Predictions of a model fitted to DFT for real and hypothetical materials

When Al2AsP in P-4m2, No. 115 is calculated with ML-HSE06 hybrid DFT, the electronic permittivity is 7.61.

We ran ML-HSE06 hybrid DFT on the (11-20) Mg4ZnSe5 surface in R3m, No. 160 (from the bulk band edges) and found that its ionization energy is 6.59 eV.

When PtSi3 in contact with amorphous ZrO2 is calculated with ML-r2SCAN meta-GGA (remark: a learned potential made the glass; this method failed a lab check), the effective work function is 3.87 eV.

We ran an ML model of the study of a defect (r2SCAN+rVV10, against HSE06's band edges) on Mg substituting for In (Mg_In) in In3AlAs4 in P-43m, No. 215 (remark: further charges may be stable) and found that its defect's formation energy in mid-gap, under the growth that favours it is 0.42 eV.

When the (101) W2Mo5Cr surface in P2/m, No. 10 is calculated with ML-r2SCAN meta-GGA, the surface energy is 3.31 J/m2.

We ran ML-r2SCAN meta-GGA on Si and Sb on each other's sites in Sb3Si in Pmmm, No. 47 (charge: 0) and found that its energy to exchange two nearby atoms is 0.70 eV.

We ran ML-r2SCAN meta-GGA on SrRu2Sb2 in P2_1/m, No. 11 and found that its phonon-limited resistivity at 300 K is 59 μΩ cm.

When the Al3Sc(111)–Ni2B(101) (CuAl2 type) interface is calculated with ML-r2SCAN+rVV10 (remark: this method failed a lab check), the work of separation is 3.89 J/m².